Estimates, from a fitted model

Similarly, the ML-estimated m_e* of Cu7I16 is 1.38 free electron masses.